Surrogate-model predictions

Formula, Symmetry, System, Method, Result
CaF2, Fm-3m, Ba on Ca's site next to Mg on Ca's site, ML-estimated HSE, association energy (positive = bound) for (Ba_Ca-Mg_Ca)′ from Ba_Ca^{×} + Mg_Ca′ 0.23 eV
wurtzite AlN, P63mc, Mo on Al's site next to interstitial N, ML-estimated HSE, association energy (positive = bound) for (Mo_Al-N_i)^{×} from Mo_Al^{•} + N_i′ 2.3 eV
ZnTe, F-43m, Al on Zn's site next to B on Zn's site, estimated HSE, association energy (positive = bound) for EF at the CBM 0.49 eV
monoclinic Ga2O3, -, complex formed by La substituting for Ga and the Fe interstitial (La_Ga–Fe_i), ML-HSE, association energy (positive = bound) for (La_Ga-Fe_i)^{×} from La_Ga^{×} + Fe_i^{×} 0.16 eV